Surrogate-model predictions:

We ran ML-r2SCAN on a-Se-Te-Sb (32 at.% Te and 19 at.% Sb, balance Se) (remark: a learned potential made the glass) and found that its static relative permittivity is 29.3. When cubic GeTe(110) on a cubic MgS(100) substrate is calculated with ML-r²SCAN+rVV10 (remark: this method failed a lab check), the work of separation per unit area is 0.32 J m⁻².